Estimated by a model fitted to DFT

Compound  System  Functional  Charge-conserving binding energy for Ti_Hf(-1) + Cu_i(0) → Ti_Hf–Cu_i(-1) [eV]
monoclinic HfO2  Cu interstitial directly beside the Ti_Hf substitutional defect  ML-predicted HSE06  0.85